Crystal  Symmetry  Theory  ΔE_ads(CO) at the HSE06 level [eV]
SnIn3(111)  Pm-3m  an ML model of the study of adsorption in HSE06 (starting from r2SCAN's structures)  -0.06